Neural-network predictions (not simulated directly).

When Br12 K4 Mo2 Na1 Pb1 (P1̄) is calculated with ML-r2SCAN+U+rVV10, the conduction-band effective mass is 3.6 m0.